{"formula": "RaZnSnF₆", "sg": "No. 143", "xc": "ML-r2SCAN meta-GGA", "mean longitudinal polar phonon [meV]": 35.3}
{"formula": "Ba₇Ca₁₁Se₁₈", "sg": "No. 221", "xc": "ML-r2SCAN+rVV10 and r2SCAN", "mean longitudinal polar phonon [meV]": 25.5}
{"formula": "Zn₂GeO₄", "sg": "No. 70", "xc": "ML-r2SCAN meta-GGA", "mean longitudinal polar phonon [meV]": 56.5}
{"formula": "BaSrSn", "sg": "No. 142", "xc": "ML-r2SCAN meta-GGA", "mean longitudinal polar phonon [meV]": 12.0}
{"formula": "K₂NaGa₂Sn₄Se₁₂", "sg": "No. 1", "xc": "ML-r2SCAN meta-GGA", "mean longitudinal polar phonon [meV]": 16.0}
{"formula": "LiInS3O8", "sg": "P3m1", "xc": "ML-r2SCAN+U", "mean longitudinal polar phonon [meV]": 53.4}
{"formula": "Al₇CoN₈", "sg": "No. 166", "xc": "ML-r2SCAN meta-GGA", "mean longitudinal polar phonon [meV]": 99.4}
{"formula": "Al₃PSe₃", "sg": "No. 2", "xc": "ML-r2SCAN meta-GGA", "mean longitudinal polar phonon [meV]": 40.6}
{"formula": "Mo₃S₂Se₄", "sg": "No. 187", "xc": "ML-r2SCAN+rVV10 and r2SCAN", "mean longitudinal polar phonon [meV]": 37.2}
{"formula": "Ca₅Sb₃S₆O₆F", "sg": "No. 2", "xc": "ML-r2SCAN meta-GGA", "mean longitudinal polar phonon [meV]": 35.7}
{"formula": "Ba₂CaH₆", "sg": "No. 187", "xc": "ML-r2SCAN meta-GGA", "mean longitudinal polar phonon [meV]": 98.9}
{"formula": "SrZnGe₂O₆", "sg": "No. 15", "xc": "ML-r2SCAN meta-GGA", "mean longitudinal polar phonon [meV]": 57.7}
{"formula": "In₂Se₅", "sg": "No. 5", "xc": "ML-r2SCAN meta-GGA", "mean longitudinal polar phonon [meV]": 15.0}
{"formula": "ZrMn₄SnO₈", "sg": "No. 15", "xc": "ML-r2SCAN+rVV10 and r2SCAN", "mean longitudinal polar phonon [meV]": 63.0}
{"formula": "Pb₂CuUS₅", "sg": "No. 36", "xc": "ML-r2SCAN+rVV10 and r2SCAN", "mean longitudinal polar phonon [meV]": 21.9}
{"formula": "ZrTiSn₆O₁₀", "sg": "No. 4", "xc": "ML-r2SCAN meta-GGA", "mean longitudinal polar phonon [meV]": 51.0}